Output of a DFT surrogate (not simulated directly).

CsLi2AcBi2 in P-3m1 was studied in ML-r2SCAN+rVV10, where its K_0 equals 26.2 GPa.
Pd3P on Si(100), with Te segregation was studied in ML-r2SCAN with HSE06 band edges (remark: this method failed a lab check), where its electron injection barrier equals 0.43 eV.
Within ML-r2SCAN, nitrogen in titanium at 550 K is found to have an intergranular segregation free energy of -0.07 eV.
Ti–Y–Mg–O–N glass (26.6 at.% Ti, 5.1 at.% Y, 4.7 at.% Mg, 59.8 at.% O and 3.8 at.% N) was studied in ML-r2SCAN (remark: a learned potential made the glass), where its total dielectric constant (electronic + ionic) equals 26.9.